Estimates, from a fitted model

For each compound: ML-estimated effective electron mass [free electron masses]; ML-estimated volume per atom [Å³]; ML-estimated energy gap [electronvolts]; ML-estimated Debye θ [kelvins]
YbAlZn2O5, 12, 11.5, 3.68, 455
ScAgS2 [R3c, rhombohedral], 0.9, 20, 2.09, 258
KCdSb [P63/mmc], 0.066, 33, 0.45, 182
LuCo5CuO10, 3.4, 9.7, 0.81, 471
Ge0.2Sn0.8S, 0.32, 24, 1.28, 223
Co0.89Cd0.11Se, 2.0, 17.8, 0.61, 246
Cd1.1385Zn0.0115In1.7Sn0.15O4, 0.22, 13.3, 3.15, 357
AlTlGa2Te5, 0.32, 32, 1.26, 167
SbI, 0.22, 38, 0.94, 125
SbAsSe4, 0.36, 27, 1.31, 167
Cs3YBr6, 1.5, 42, 5.38, 121
KPd3Cl6Br, 2.3, 25, 1.79, 155
Zn4Sb4NF25, 1.0, 14.2, 4.98, 259
CsHgO [P6_3/mmc, hexagonal], 0.51, 28, 1.75, 121
Sb4S3, 0.25, 26, 0.95, 204
ZnBiAsO, 0.24, 20, 0.66, 189
Na3CaZn5As4P, 0.19, 20, 1.26, 295
ZnSb2.996Te0.004, 0.16, 29, 0.54, 215
TiMn2S6, 1.1, 18.6, 0.97, 332
Hg0.01Ba0.99Se, 0.43, 36, 3.51, 202
PrTeCl, 0.37, 27, 1.70, 231
Tl9DyTe6, 0.14, 32, 0.49, 120
MnBi3S3Cl5, 0.55, 25, 1.81, 186